compound  theory  valence offset (film less substrate) [eV]
BaO(100)/CdZnTe2(112) [zincblende (110)]  ML-r2SCAN+rVV10 with HSE06 band edges  -0.7
FeSe2(010)/PbS(110)  ML-r2SCAN+rVV10 with HSE06 band edges  -0.1
BiO2(100)/ZnGa2O4(111), fit 2  ML-r2SCAN+rVV10 with HSE06 band edges  -0.2
La2O2Se(0001)/BaZnF4(010)  ML-r2SCAN+rVV10 with HSE06 band edges  4.5